Calculated results with some random noise added

approximate DFT-HSE06 predicts that a Cu–N defect pair (Cuᵢ–N_O) in baddeleyite-type HfO₂ (remark: N_O–Cu_i(+5) may not be converged) has a transition level above valence band (+5/+4) of 0.81 eV.
approximate DFT-HSE06 predicts that Mg on the Ga site in wurtzite GaN has a transition level above valence band (0/-1) of 0.28 eV.